Machine-learning estimates, not calculations

Task: estimate the ML-predicted HSE06 hybrid DFT result for B replacing Zr neighboring W replacing Zr (BZr–WZr) in m-zirconium dioxide (remark: shallow levels aren't counted).
Answer: (1−/2−) double acceptor level below the conduction band 0.33 eV